Machine-learning estimates, not calculations

Calculations on Hf substituting for Ga and a single Nb atom replacing Ga side by side in wurtzite GaN with surrogate HSE06 yield a fixed-charge binding energy (q = +1) of 0.33 eV.
With ML-r2SCAN, we obtain for diffusing Pt interstitials, q = +2 in SnO (tetragonal) a kinetic barrier to long-range diffusion of 1.15 eV.
Calculations on the Cl_O-Ga_O complex in alpha-Al2O3 with surrogate HSE06 yield a fixed-charge binding energy (q = +6) of -1.32 eV.
Calculations on As at an O site next to Mg replacing a Si atom in alpha-quartz SiO2 (space group P3221) with ML-HSE06 yield a binding energy (positive if they attract) (As_O(+1) + Mg_Si(+1) → As_O–Mg_Si(+2)) of 6.63 eV.
With surrogate HSE06, we obtain for Cr at an interstitial site and one Ga atom in place of a host Be atom side by side in wurtzite BeO a stabilization energy of the pair in Ga_Be(-1) + Cr_i(0) → Ga_Be–Cr_i(-1) of 1.76 eV.
Calculations on the Be_Cu-V_Cu pair in Cu2O (space group Pn-3m) with ML-predicted HSE06 yield a neutral binding energy of 2.33 eV.
Calculations on B on Ca moving with a neighbouring V_Ca with charge -1 in CaF2 (fluorite-type) with ML-r2SCAN yield a rate-limiting migration barrier of 1.46 eV.
With estimated HSE06, we obtain for interstitial K adjacent to a single Mg atom replacing Ga in beta-Ga2O3 (space group C2/m) (remark: shallow levels aren't counted) a thermodynamic +1/0 level above the valence band of 0.46 eV.
Calculations on interstitially diffusing Sr, q = +2 in Ge (diamond-cubic) with ML-estimated HSE06 yield a hopping barrier for long-range diffusion of 1.52 eV.
Calculations on a complex of gallium replacing a phosphorus atom and tellurium replacing a phosphorus atom in zinc-blende InP with ML-estimated HSE06 (remark: shallow levels aren't counted) yield a +1/0 level relative to the VBM of 0.62 eV.
Calculations on one Na atom in an interstitial position with As on the Ga sublattice as its nearest neighbour in zinc-blende GaAs with ML-estimated HSE06 yield a binding energy of the neutral pair of 0.33 eV.
With ML-HSE06, we obtain for a complex of the O_i defect and one N atom in place of a host O atom at nearest-neighbour separation in HfZrO4 (space group Pc) (an ordered alloy) a neutral complex dissociation energy of 1.3 eV.
Calculations on mobile interstitial Pt with charge 0 in BN (space group F-43m) (zinc-blende) with ML-HSE06 yield a migration barrier of 1.46 eV.
Calculations on the Mo interstitial, q = +1 in zinc-blende ZnSe with ML-estimated HSE06 yield a long-range migration barrier of 0.96 eV.
With ML-r2SCAN, we obtain for O migration by the vacancy mechanism in Ni (space group Fm-3m) (fcc, on Ni's site, paired with a vacancy of Ni) an energy barrier for diffusion (excluding formation) of 1.04 eV.
With estimated HSE06, we obtain for Be on Sc's site next to Hf on Sc's site in cubic Sc2O3 (space group Ia-3) a binding energy of the -2 complex of 0.23 eV.